Estimates, from a fitted model

Columns: ML-estimated volume per atom [Å³ per atom]; ML-estimated highest Raman-active frequency [cm^-1]; ML-estimated bulk modulus [gigapascals]; ML-estimated Debye temperature θ_D [kelvins]
AsFH3O4Rb: 13.10, 2514, 26, 280
NbNiS2: 15.65, 424, 100, 360
H8MoC2N2O3: 9.36, 3119, 16, 320
LiH3SCO4: 10.73, 3333, 20, 340
In1.8Al0.2Ni3.05Se0.62S1.32: 16.10, 375, 90, 270
AsFO4Yb: 13.07, 950, 90, 380
Na2Se6Si2Zn: 25.3, 485, 25, 200
La4Ni8P9: 15.57, 325, 100, 420